Estimates, from a fitted model

# ML-estimated thermal conductivity [W/(m K)]; ML-estimated Young modulus [GPa]; ML-estimated Debye temperature [kelvin]
Ga₂SrGeS₆: 1.01, 60, 280
CeSbSe₂S: 0.61, 58, 210
SiGe₀.₉₂C₀.₀₈: 24.2, 146, 480
Bi3TaO7: 0.97, 120, 290
K₃AgMo₂O₈: 1.17, 34.7, 240
Na₀.₀₄K₀.₉₆ClO₃: 1.23, 22.7, 250
tetragonal ZnSiSb₂ (I-42d, No. 122): 12.5, 83, 280
Gd3InO6: 4.43, 153, 370